Formula  Symmetry  Method  Result
NiPt₆Sb  P4/mmm  ML-DFT (r2SCAN)  E_coh with spin-orbit coupling 4.84 eV/atom
Ta₄W₃As  P4/mmm  ML-DFT (r2SCAN)  ρ × λ (worst axis) 24.9 ×10⁻¹⁶ Ω m²
Ag₂GeSe₂S  Cmc2₁  ML-r2SCAN+rVV10 and r2SCAN  highest electromechanical coupling k² in the thickness-shear mode 1.6 %
Ca2Ag2Ir  C2/m  ML-DFT (r2SCAN)  LSPR quality factor −ε′/ε″ (λ = 633 nm) 0.12